{"compound": "ZnV₂O₄", "space_group": "I4₁/a, tetragonal", "method": "ML-r2SCAN+U", "orientation-averaged linear expansion coefficient α(300 K) [×10⁻⁶ K⁻¹]": 5.5}
{"compound": "MgInAlAs2Te", "space_group": "Cc", "method": "ML-r2SCAN+rVV10", "electron effective mass m* [mₑ]": 0.148}
{"compound": "Rb₃K₃ZnF₈", "space_group": "R-3m, rhombohedral", "method": "ML-r²SCAN", "electron effective mass m* [mₑ]": 0.59}
{"compound": "CaZrO3/La0.5Y0.5ScO3 on CaZrO3(001)", "method": "an ML model of a dielectric-dependent hybrid + SOC", "remark": "this method failed a lab check", "conduction band offset Ec(La₀.₅Y₀.₅ScO₃) − Ec(CaZrO₃) [eV]": 0.72}
{"compound": "PbTiO3/La0.5Y0.5Al0.75Lu0.25O3 on LaGaO3(001)", "method": "an ML model of a dielectric-dependent hybrid + SOC", "remark": "this method failed a lab check", "conduction band offset Ec(La₀.₅Y₀.₅Al₀.₇₅Lu₀.₂₅O₃) − Ec(PbTiO₃) [eV]": 3.48}
{"compound": "glassy 33.1Y₂O₃·45.1SiO₂·17.3Al₂O₃·4.5TiO₂", "method": "an ML model of a learned potential", "mass density (ρ) [g/cm^3]": 3.85}
{"compound": "CuGa₂AsSe₂(001) surface", "space_group": "I-4m2, tetragonal", "system": "from the bulk band edges", "method": "ML-HSE06", "IP [eV]": 5.12}
{"compound": "a-Ti₃₈Ni₃₅Al₁₉P₈", "method": "ML-r²SCAN", "remark": "a learned potential made the glass", "mass density (ρ) [g/cm^3]": 5.58}
{"compound": "glassy Ge₃₂Sb₄₂Se₂₆", "method": "ML-r2SCAN+rVV10", "remark": "a learned potential made the glass", "Young's modulus (Y) [GPa]": 34.7}
{"compound": "MgZnTeS", "space_group": "R3m, rhombohedral", "system": "aluminum atom occupying a magnesium lattice site", "method": "ML-r2SCAN with HSE06 band edges", "remark": "further charges may be stable", "charge-state transition level (0/1+) referenced to the VBM [eV]": 2.29}
{"compound": "amorphous Ti39Sc25Ta20Al16 oxide", "method": "ML-r²SCAN", "remark": "a learned potential made the glass", "zero-frequency dielectric constant": 21.1}
{"compound": "junction between Si₁₋ₓGeₓ (x = 0.5) and Si₁₋ₓGeₓ (x = 0.25) (substrate: Ge(110))", "method": "ML-HSE06 + SOC", "remark": "this method failed a lab check", "conduction band offset Ec(Si₀.₇₅Ge₀.₂₅) − Ec(Si₀.₅Ge₀.₅) [eV]": -0.17}